At the ML-r2SCAN meta-GGA level, monoclinic PtV$_{2}$Te$_{6}$ in No. 12 shows a formation energy of -0.4 eV/atom.

At the ML-r2SCAN+rVV10 level, MgTlGaTe2Se2 in R3m shows an estimated band gap of 0.1 eV.

According to ML-r2SCAN meta-GGA, the (30-31) surface of Mn3As in P63/mmc has a work function of 4.0 eV.

According to ML-RPBE, the tetragonal Ba$_{2}$LaAl$_{2}$(2 1 1) surface in No. 140 has an adsorption energy of CO by RPBE of -1.6 eV.

According to ML-r2SCAN+rVV10 with HSE06 band edges, the MgO(100) (Fm$\bar{3}$m)/SrP(10$\bar{1}$0) (P$\bar{6}$2m) interface has a valence offset (film less substrate) of -3.6 eV.

At the ML-r2SCAN meta-GGA level, monoclinic Mg$_{2}$AgLa$_{2}$ in No. 12 shows an estimated band gap of 0.0 eV.

At the ML-r2SCAN meta-GGA level, monoclinic Li$_{4}$Ca$_{18}$Si$_{3}$Ge$_{3}$O$_{32}$ in No. 8 shows a bulk modulus of 100 GPa.

At the ML-r2SCAN meta-GGA level, monoclinic NaCr$_{3}$O$_{3}$(OH)$_{4}$ in No. 15 shows an estimated band gap of 0.5 eV.